Machine-learning estimates, not calculations

monoclinic HfO2, Nb-on-Hf substitution directly beside the Cu interstitial by ML-predicted HSE06 → binding energy for Nb_Hf(+1) + Cu_i(+2) → Nb_Hf–Cu_i(+3) -0.32 eV
β-Si3N4, Si on the N sublattice next to Ga on the Si sublattice by estimated HSE06 (remark: shallow levels aren't counted) → E(0/-2) − E_VBM 3.89 eV